Estimates, from a fitted model

The room-temperature ML-estimated volume per atom of Sn3(PbSe)2 comes to 29.6 Å³.

Parameter used for SmTiNbO6 — ML-estimated static relative permittivity: 28.3